Properties predicted by machine learning for materials that may not exist (not calculations)

ML-HSE06 + spin-orbit coupling run on Al0.4375Ga0.5625As/In0.5625Al0.4375As, pseudomorphic on InP(001) (remark: this method failed a lab check) finished: conduction-band edge of In0.5625Al0.4375As above that of Al0.4375Ga0.5625As = -0.2 eV
ML-r2SCAN+rVV10 run on C8H14Cl2B10 (P-1) finished: me* = 6 m₀
ML-r2SCAN+rVV10 run on orthorhombic CuZnAlSe3 (C222_1) finished: isotropic average of the lattice thermal conductivity tensor at room temperature without isotopic disorder (phonon Boltzmann equation, r2SCAN meta-GGA) = 7 W m⁻¹ K⁻¹
ML-DFT (r2SCAN) run on trigonal Ir3AlSn2 (P-3m1) finished: shear modulus = 42 GPa
ML-DFT (r2SCAN) run on orthorhombic Pt15MoSe16 (Fmm2) finished: K0 = 106 GPa
ML-DFT (r2SCAN) run on HfTiPbN (P-6m2) finished: shear modulus = 64 GPa
an ML model of the study of adsorption in HSE06 (starting from r2SCAN's structures) run on tetragonal ScPdIn5 (P4/mmm), (001) surface plane finished: HSE06 adsorption energy of Cl = -1.2 eV
ML-r2SCAN+rVV10 with HSE06 band edges run on α-BaCu2S2(001)/cubic CoAl2O4(110) heterostructure finished: valence-band edge of BaCu2S2 above that of CoAl2O4 = 1.6 eV
ML-DFT (r2SCAN) run on tetragonal LaIn2AlGe (P4/nmm), (100) surface plane finished: vacuum work function = 3.9 eV
ML-r2SCAN with HSE06 band edges run on InAlP2(001) contacted by Hf2Ga (remark: this method failed a lab check) finished: barrier height ΦBn = 1.0 eV
ML-DFT (r2SCAN) run on Tl2US3 (I4/mmm) finished: Drude plasma energy ħΩ_p = 0.9 eV
ML-r2SCAN+rVV10 run on Ag0.49Zn0.3Zr0.21 glass (remark: a learned potential made the glass) finished: ρ = 8.5 g/cc
ML-r2SCAN+rVV10 run on hexagonal MoN(10-10)/rhombohedral GeTe(11-20) (remark: this method failed a lab check) finished: work of separation = 1.6 J m-2
ML-r2SCAN+rVV10 with HSE06 band edges run on Tl(10-10)–ML MoSi2N4 interface (remark: this method failed a lab check) finished: barrier height ΦBn = 0.1 eV
ML-r2SCAN with HSE06 band edges run on Ge(110) contacted by PdZn (remark: this method failed a lab check) finished: barrier height ΦBn = 0.5 eV
ML-DFT (r2SCAN) run on fcc copper, In as a dilute alloying solute finished: enthalpy of dissolution of the solute from its elemental form = 0.4 eV
ML-DFT (r2SCAN) run on amorphous Hf46Zr39Mo15 oxide (remark: a learned potential made the glass) finished: dielectric constant κ (static) = 20
ML-r2SCAN+rVV10 run on rhombohedral InAu4N5 (R3m), (0001) surface plane finished: ionization potential (IP) = 5.5 eV
ML-GW (G₀W₀@HSE06) run on orthorhombic ordered Ca2Mg0.5Zn0.5O3 (Cmc2_1) finished: estimated E_gap = 5.9 eV
ML-DFT (r2SCAN) run on trigonal Mg2Rh3Cu (P-3m1), (0001) surface plane finished: γ_surf = 1.9 J m-2
ML-DFT (r2SCAN) run on orthorhombic Th(SO4)(OH)2 (Pnma), temperature: 300 finished: isotropic average of the lattice thermal conductivity tensor at room temperature without isotopic disorder (phonon Boltzmann equation, r2SCAN meta-GGA) = 1.5 W m⁻¹ K⁻¹
ML-r2SCAN+rVV10 run on Ga0.5In0.3Al0.2Ox glass (remark: a learned potential made the glass) finished: E = 117 GPa
ML-hybrid DFT (HSE06) run on tetragonal Np2MnS (P4/mmm) finished: estimated E_gap = 0.0 eV
ML-r2SCAN+rVV10 run on Y0.59Zr0.41O1.71 glass (remark: a learned potential made the glass) finished: E = 124 GPa